Surrogate-model predictions

Q: What does estimated r²SCAN+rVV10 give for P-31m Ta2N(0001) on P6/mmm ZrB2(10-11)?
A: The work per unit area to separate the interface into two free surfaces is 4.8 J m⁻².

Task: estimate the estimated r²SCAN+rVV10 result for the B2 TbMg(111)/fcc Pt(110) interface.
Answer: work per unit area to separate the interface into two free surfaces 4.9 J m⁻²

Q: What does estimated r²SCAN+rVV10 give for the hexagonal Hf(0001)/cubic Ba₂MgWO₆(111) interface (remark: this method failed a lab check: work of separation)?
A: The work per unit area to separate the interface into two free surfaces is 1.8 J m⁻².

Q: What does estimated r²SCAN+rVV10 give for the cubic Pd₃Sn(100)/cubic SrHg(100) interface?
A: The work per unit area to separate the interface into two free surfaces is 2.8 J m⁻².

Q: What does estimated r²SCAN+rVV10 give for the orthorhombic SrSn(010)/hexagonal LaCu₂(0001) interface?
A: The work per unit area to separate the interface into two free surfaces is 1.4 J m⁻².

Q: What does estimated r²SCAN+rVV10 give for the D03 Fe₃Si(110)/orthorhombic Ir₂Si(100) interface?
A: The work per unit area to separate the interface into two free surfaces is 4.2 J m⁻².

Q: What does estimated r²SCAN+rVV10 give for the orthorhombic KAs(010)/tetragonal Bi₂O₂Se(101) interface?
A: The work per unit area to separate the interface into two free surfaces is 0.5 J m⁻².

Q: What does estimated r²SCAN+rVV10 give for Pm-3m MgAu(110) on P4/mmm NbIr(101)?
A: The work per unit area to separate the interface into two free surfaces is 2.9 J m⁻².

Task: estimate the estimated r²SCAN+rVV10 result for the hexagonal ZrNi₃(10-10)/chalcopyrite MgGeAs₂(110) interface (remark: this method failed a lab check: work of separation).
Answer: work per unit area to separate the interface into two free surfaces 2.8 J m⁻²

Task: estimate the estimated r²SCAN+rVV10 result for the cubic LuPd(110)/monoclinic BiVO₄(110) interface (remark: this method failed a lab check: work of separation).
Answer: work per unit area to separate the interface into two free surfaces 2.6 J m⁻²

Task: estimate the estimated r²SCAN+rVV10 result for the tetragonal La₂Pd₂O₅(100)/cubic CeO₂(111) interface.
Answer: work per unit area to separate the interface into two free surfaces 1.1 J m⁻²

Task: estimate the estimated r²SCAN+rVV10 result for the tetragonal MgSiAs₂(110)/tetragonal CaO₂(001) interface.
Answer: work per unit area to separate the interface into two free surfaces 2.2 J m⁻²

Task: estimate the estimated r²SCAN+rVV10 result for Tl(0001)/GeO₂(0001) (quartz structure) (remark: this method failed a lab check: a work of adhesion's change between two substrates).
Answer: reversible work per unit area to separate the interface into two free surfaces 0.5 J m⁻²

Task: estimate the estimated r²SCAN+rVV10 result for the CaCu5-type YCo₅(0001)/tetragonal MoO₂(101) interface.
Answer: work per unit area to separate the interface into two free surfaces 2.5 J m⁻²

Q: What does estimated r²SCAN+rVV10 give for Fe(110)/TaSi₂(10−11) (C40 type) (remark: this method has passed no lab check, and failed one on pairs that react)?
A: The reversible work per unit area to separate the interface into two free surfaces is 4.1 J m⁻².

Task: estimate the estimated r²SCAN+rVV10 result for the AlB2-type ThNi₂(10-10)/orthorhombic SrBi₂Ta₂O₉(100) interface (remark: this method failed a lab check: work of separation).
Answer: work per unit area to separate the interface into two free surfaces 3.2 J m⁻²

Task: estimate the estimated r²SCAN+rVV10 result for the rhombohedral AgInO₂(11-20)/cubic PbTiO₃(110) interface.
Answer: work per unit area to separate the interface into two free surfaces 1.3 J m⁻²

Q: What does estimated r²SCAN+rVV10 give for CuZn(110)/AlN(10−10) (wurtzite type) (remark: this method failed its lab check)?
A: The reversible work per unit area to separate the interface into two free surfaces is 1.9 J m⁻².

Q: What does estimated r²SCAN+rVV10 give for the tetragonal FeNi(101)/cubic Nb₃Sn(111) interface?
A: The work per unit area to separate the interface into two free surfaces is 3.5 J m⁻².

Q: What does estimated r²SCAN+rVV10 give for the B2 ErMg(111)/orthorhombic W₂C(010) interface?
A: The work per unit area to separate the interface into two free surfaces is 4.2 J m⁻².

Task: estimate the estimated r²SCAN+rVV10 result for the monoclinic Mg₃P₂O₈(011)/cubic ZrO₂(110) interface.
Answer: work per unit area to separate the interface into two free surfaces 1.1 J m⁻²

Q: What does estimated r²SCAN+rVV10 give for the tetragonal Co₂B(110)/cubic LaS(100) interface?
A: The work per unit area to separate the interface into two free surfaces is 2.4 J m⁻².

Q: What does estimated r²SCAN+rVV10 give for the PbFCl-type CaHBr(001)/chalcopyrite MgGeAs₂(001) interface?
A: The work per unit area to separate the interface into two free surfaces is 0.2 J m⁻².

Q: What does estimated r²SCAN+rVV10 give for I4/mcm Nb5Ge3(110) on I4/mmm In(101)?
A: The work per unit area to separate the interface into two free surfaces is 2.4 J m⁻².